Values estimated by a neural network for materials that may not exist (not calculations)

| crystal | space group | theory | predicted bandgap [eV] |
|---|---|---|---|
| SrLaAgTe$_3$ | Cmcm, #63 | ML-r²SCAN+rVV10 | 1.29 |
| ThTc$_2$Si$_2$ | I4/mmm, #139 | ML-r2SCAN | 0.00 |
| La$_2$BiSb$_4$ | P$\bar{4}$m2, #115 | ML-r²SCAN+rVV10 | 0.00 |
| Ti$_5$Ru$_4$Cu | P4/mmm, #123 | ML-r2SCAN | 0.00 |
| C$_{20}$H$_{24}$N$_2$ | P$\bar{1}$, #2 | ML-r²SCAN+rVV10 | 2.82 |
| BiSi$_2$ | P4$_3$32, #212 | ML-PBEsol | 0.00 |
| LiHgCr(PO$_4$)$_2$ | Cm, #8 | ML-r²SCAN+U | 2.45 |
| Sr$_2$Mn$_3$Ge | P$\bar{6}$m2, #187 | ML-r2SCAN | 0.00 |
| MgPd5Al2 | I4/mmm | ML-r2SCAN | 0.00 |
| Zn$_6$Co$_2$Cu$_6$Ag$_4$Au$_3$ | I$\bar{4}$m2, #119 | ML-r2SCAN | 0.00 |
| Ag$_2$TaAl | P4/nmm, #129 | ML-r2SCAN | 0.00 |
| VMnSb$_2$ | P$\bar{3}$m1, #164 | ML-r2SCAN | 0.00 |
| ZnSc$_2$Se$_4$ | P6$_3$mc, #186 | ML-r²SCAN+rVV10 | 0.87 |
| Zr3Rh2PtAg3 | P-62m | ML-r2SCAN | 0.00 |
| Hf$_7$TcO$_{16}$ | P2$_1$/c, #14 | ML-r²SCAN+U | 2.19 |
| Zn$_2$(FeO$_3$)Br | R$\bar{3}$c, #167 | ML-r2SCAN | 1.60 |